Surrogate-model predictions

monoclinic HfO2, B at the Hf position next to a Na interstitial (B_Hf–Na_i)
functional: ML-estimated HSE06
remark: shallow levels aren't counted
E(1+/0) - E_VBM: 0.8 eV